Neural-network predictions (not first-principles results)

crystal  symmetry  system  functional  remark  result
amorphous Fe2O3/In2AsP  -  -  ML-r2SCAN with hybrid band edges  a learned potential made the glass; this method failed a lab check  conduction-band offset ΔE_c (insulator relative to the semiconductor) 1.84 eV
PdCu3 on ZnTe(001)  -  -  ML-DFT (r2SCAN)  -  interfacial energy 0.86 J m-2
Y3V7BiSb7O41  P-1  -  ML-r2SCAN+rVV10  -  incompressibility 76 GPa
DyYAl2O6  Pmn21  (211) slab  ML-DFT (r2SCAN)  -  surface energy 1.76 J m-2
Sn2Sb  P-3m1  -  ML-DFT (PBEsol)  -  bulk resistivity at room temperature 10.3 uOhm cm
GaCrCl6  C2  -  ML-r2SCAN+U+rVV10  -  formation energy per atom -1.38 eV/atom
Bi4Y2Te9  C2/c  neutral Te vacancy, Te-rich  ML-r2SCAN+rVV10  -  defect formation enthalpy ΔH_f 1.79 eV
amorphous Cu77Al19Zr4 oxide  -  -  ML-DFT (r2SCAN)  a learned potential made the glass  static dielectric constant ε_0 12.8
glassy aluminum yttrium titanium oxide (Al0.76Y0.12Ti0.12O1.56)  -  -  ML-r2SCAN with HSE06's shift  a learned potential made the glass; this method failed a lab check  predicted Tauc gap energy E_T 4.45 eV
NdRbCl3  P41  -  ML-r2SCAN+rVV10  -  Tr(κ_L)/3 of the isotopically pure material at room temperature (BTE, r2SCAN functional) 0.65 W m⁻¹ K⁻¹
Ce4Sc3BIrO10  P63mc  (10-10) slab  ML-DFT (r2SCAN)  -  surface energy 1.15 J m-2
Ca5Ac2O8  C2/m  -  ML-DFT (r2SCAN)  -  incompressibility 99 GPa
C11H20Cl3GaN2  P-1  -  ML-r2SCAN+rVV10  -  effective mass of a hole (m*_h) 9.6 m_e
BaSn4Sb4Au5Se2  R-3m  -  ML-r2SCAN+rVV10  -  modulus of rigidity (G) 22.4 GPa
La15GdO24  C2  Nb on La's site  ML-r2SCAN with HSE06 band edges  further charges may be stable  (1+/0) level relative to the valence band maximum 4.03 eV
hexagonal YSi2(10-10)/monoclinic HgCdO2(010) stack  -  -  ML-r2SCAN+rVV10 with HSE06 band edges  this method failed a lab check  n-SBH -0.01 eV
glassy aluminum magnesium silicon hafnium oxide (Mg/(Al+Mg+Si+Hf) = 0.3, Si/(Al+Mg+Si+Hf) = 0.13, Hf/(Al+Mg+Si+Hf) = 0.09)  -  -  ML-DFT (r2SCAN)  a learned potential made the glass  static dielectric constant ε_0 9.2
CoAs2  P21/c  C incorporated on the As sublattice, in the growth that favours it most  ML-r2SCAN with HSE06 band edges  further charges may be stable  defect formation energy with E_F halfway between the VBM and CBM 3.46 eV
La3Y6Se2S  P-31c  (10-12) surface  ML-r2SCAN+rVV10  -  surface energy 0.99 J m-2
RaGeF6  F-43m  -  ML-DFT (r2SCAN)  -  effective mass of a hole (m*_h) 7.9 m_e
rhombohedral YOF(0001) on a rhombohedral CdCN2(01-12) substrate  -  -  ML-r2SCAN+rVV10 with HSE06 band edges  -  valence band offset E_v(film) − E_v(substrate) -1.77 eV
amorphous Ge50Sb17Sn5Te28  -  -  ML-r2SCAN+rVV10  a learned potential made the glass  dens. 5.65 g/cc
cubic Ca(111)/cubic NaCl(100) stack  -  -  ML-r2SCAN+rVV10 with HSE06 band edges  this method failed a lab check  n-SBH 0.88 eV
TiHf2Si6  Cmmm  -  ML-DFT (r2SCAN)  -  bulk resistivity at room temperature 16.3 uOhm cm